# Neural-network predictions for known or invented materials

ML-r²SCAN+rVV10 predicts that glassy Si–Sc–O–N (33.3 at.% Si, 8.8 at.% Sc, 13.9 at.% O and 44 at.% N) (remark: a learned potential made the glass) has a formation energy per atom of -1.66 eV per atom.
ML-r²SCAN+rVV10 predicts that amorphous Ta80Ga12La8 oxide (remark: a learned potential made the glass) has a formation energy per atom of -2.99 eV per atom.
ML-r²SCAN+rVV10 gives glassy LaAsTe (atomic ratio La:As:Te = 23:14:63) (remark: a learned potential made the glass) a formation energy per atom of -0.65 eV per atom.
ML-r²SCAN+rVV10 predicts that glassy B–La–O–N (27.6 at.% B, 14.9 at.% La, 44.8 at.% O and 12.6 at.% N) (remark: a learned potential made the glass) has a formation energy per atom of -2.63 eV per atom.
ML-r²SCAN+rVV10 gives amorphous Bi77Ge20Sr3 oxide (remark: a learned potential made the glass) a formation energy per atom of -1.46 eV per atom.
ML-r²SCAN+rVV10 predicts that glassy Si–B–Zr–O (22.1 at.% Si, 6.9 at.% B, 5.5 at.% Zr and 65.5 at.% O) (remark: a learned potential made the glass) has a formation energy per atom of -2.98 eV per atom.
ML-DFT-r2SCAN predicts that amorphous Fe66W15B8C11 (remark: a learned potential made the glass) has a formation energy per atom of 0.23 eV per atom.
ML-r²SCAN+rVV10 predicts that glassy In–Ge–Ga–Li–O (14 at.% In, 10.3 at.% Ge, 9 at.% Ga, 7.8 at.% Li and 58.9 at.% O) (remark: a learned potential made the glass) has a formation energy per atom of -1.90 eV per atom.
ML-r²SCAN+rVV10 predicts that amorphous Al77B18Si5 oxynitride with 39% N (remark: a learned potential made the glass) has a formation energy per atom of -2.31 eV per atom.
ML-r²SCAN+rVV10 gives amorphous B34W26Si26Ca14 oxynitride with 30% N (remark: a learned potential made the glass) a formation energy per atom of -2.15 eV per atom.
ML-r²SCAN+rVV10 gives amorphous Si58Al36Cu6 oxynitride with 6% N (remark: a learned potential made the glass) a formation energy per atom of -2.83 eV per atom.
ML-r²SCAN+rVV10 predicts that amorphous Si55Zr29Ba16 oxynitride with 20% N (remark: a learned potential made the glass) has a formation energy per atom of -2.83 eV per atom.
ML-r²SCAN+rVV10 predicts that amorphous Hf40Ta29Y16Ni15 oxide (remark: a learned potential made the glass) has a formation energy per atom of -3.36 eV per atom.
ML-DFT-r2SCAN predicts that amorphous Fe77Co8B15 (remark: a learned potential made the glass) has a formation energy per atom of 0.05 eV per atom.
ML-r²SCAN+rVV10 predicts that glassy BN (atomic ratio B:N = 65:35, 2.450 g/cm3) (remark: a learned potential made the glass) has a formation energy per atom of -0.53 eV per atom.
ML-r²SCAN+rVV10 gives glassy AsSbPTe (atomic ratio As:Sb:P:Te = 11:45:13:31) (remark: a learned potential made the glass) a formation energy per atom of 0.08 eV per atom.